Machine-learning estimates, not calculations

Q: What does ML-r2SCAN+rVV10 give for orthorhombic ZrTe$_5$ (010) with a hexagonal Cd (0001) overlayer?
A: The work per unit area to separate the interface into two free surfaces is 0.37 J/m^2.

Q: What does ML-r2SCAN+rVV10 give for hexagonal MoS2(0001) grown on Tl2PtCl6(111)?
A: The work per unit area to separate the interface into two free surfaces is 0.26 J/m^2.